Surrogate-model predictions

compound	theory	remark	ideal work of separation [J/m2]
CuAu(101)/FeB-structured ZrSi(210)	ML-predicted r2SCAN+rVV10	this method has passed no lab check, and failed one on pairs that react	2.8
Fd$\bar{3}$m MgCu$_{2}$(111) on top of Fm$\bar{3}$m BaF$_{2}$(110)	ML-predicted r2SCAN+rVV10	this method failed a lab check: work of separation	1.1
Pm$\bar{3}$m LuMg(111) on top of R$\bar{3}$ ZnTiO$_{3}$(0001)	ML-predicted r2SCAN+rVV10	this method failed a lab check: work of separation	3.7
P4/nmm BiOI(001) on top of P$\bar{3}$m1 CaCd$_{2}$Sb$_{2}$(0001)	ML-predicted r2SCAN+rVV10	-	0.3
P63/mmc Cd(10-10) on Fddd TiSi2(010)	ML-predicted r2SCAN+rVV10	-	1.6
P$\bar{6}$m2 TaN(10$\bar{1}$0) on top of Pm$\bar{3}$m LaPd$_{3}$(100)	ML-predicted r2SCAN+rVV10	-	2.6
Pm$\bar{3}$m PrCd(100) on top of P6$_{3}$/mmc Mg(10$\bar{1}$1)	ML-predicted r2SCAN+rVV10	-	1.5
P6/mmm TiB2(10-12) on Fm-3m VH2(110)	ML-predicted r2SCAN+rVV10	-	3.9
Ibam Ti6Ge5(010) on I4/mcm Fe2B(001)	ML-predicted r2SCAN+rVV10	-	3.9
F-43m ZrCoBi(100) on I4/mmm Ba3In2O6(001)	ML-predicted r2SCAN+rVV10	-	1.5
P6$_{3}$/mmc Ta$_{4}$AlC$_{3}$(0001) on top of P4/mmm CoPt(101)	ML-predicted r2SCAN+rVV10	-	5.1
Cmcm NiB(111) on top of P$\bar{4}$m2 Ga$_{2}$AsP(100) [zincblende (110)]	ML-predicted r2SCAN+rVV10	this method failed a lab check: work of separation	1.4